Machine-learning estimates, not calculations

Within ML-predicted HSE06, Re at a site normally held by W and substitutional Al on the W site side by side in 2H-WS2 [P63/mmc] is found to have a binding energy (positive if they attract) (Al_W(-3) + Re_W(+1) → Al_W–Re_W(-2)) of 1.33 eV.

Within estimated HSE06, a Lu atom occupying a Hf site beside Be on the Hf site in monoclinic HfO2 is found to have an energy gain upon Be_Hf(+1) + Lu_Hf(0) → Be_Hf–Lu_Hf(+1) of 1.22 eV.

Within ML-HSE06, the Mn_Al-O_i pair in wurtzite AlN (remark: shallow levels aren't counted) is found to have a ε(+1/0) above the valence band maximum of 1.12 eV.

Substitutional Y on the Ga site adjacent to interstitial C in hexagonal GaN was studied in ML-HSE06, where its binding energy (positive if they attract) (between neutral defects) equals 0.39 eV.

A nearest-neighbor pair of a Be interstitial and substitutional Br on the O sublattice in wurtzite BeO was studied in ML-predicted HSE06, where its binding energy (positive if they attract) (Br_O(+1) + Be_i(+2) → Br_O–Be_i(+3)) equals -1.2 eV.

Within ML-predicted HSE06, the nearest-neighbour configuration of an interstitial Ga atom and the V_O defect in β-Ga2O3 [C2/m] (remark: shallow levels aren't counted) is found to have a transition level above valence band (+5/+3) of 1.47 eV.

A K atom occupying a Ge site next to a Zn atom occupying a Ge site in rutile GeO2 [P42/mnm] was studied in surrogate HSE06 (remark: shallow levels aren't counted), where its energy of the +1/0 transition above the valence band top equals 0.78 eV.

A pair made of interstitial H and interstitial vanadium in GaP (gallium(III) phosphide) was studied in ML-HSE06, where its binding energy ((H_i-vanadium_i)^{1+} from H_i^{0} + vanadium_i^{1+}, isolated defects minus complex) equals 1.51 eV.

Within surrogate HSE06, Al on Si's site next to interstitial F in 3C-SiC is found to have an energy released by the reaction Al_Si(-1) + F_i(-1) → Al_Si–F_i(-2) of -0.29 eV.

Cl at an interstitial site paired with Li on the B sublattice at nearest-neighbour distance in bulk hexagonal BN was studied in ML-HSE06, where its charge-conserving binding energy for Li_B(-1) + Cl_i(+1) → Li_B–Cl_i(0) equals 3.26 eV.

Within ML-HSE06, a nearest-neighbor pair of substitutional Zn on the Hf sublattice and a La_Hf substitution in HfZrO4 [Pc] (an ordered alloy) (remark: shallow levels aren't counted) is found to have a position of the +1/0 level above the VBM of 0.55 eV.

Within surrogate r2SCAN, the Zr_N–V_N complex in WC-type TaN is found to have a migration energy of 4.91 eV.

A complex of the Si-on-In substitution and a single Al atom replacing In at nearest-neighbour separation in zinc-blende InP was studied in ML-estimated HSE06, where its binding energy for all-neutral constituents equals -0.06 eV.

Within ML-HSE06, a complex of a Sn atom occupying a C site and a Mn_i interstitial in C [Fd-3m] is found to have a fixed-charge binding energy (q = +1) of 0.72 eV.

S_O + V_O complex, q = -2 in θ-Al2O3 was studied in surrogate HSE06, where its migration barrier equals 4.69 eV.

The Ba_Si-O_i pair in α-quartz SiO2 was studied in estimated HSE06 (remark: shallow levels aren't counted), where its ε(+2/+1) referenced to the valence band edge equals 0.99 eV.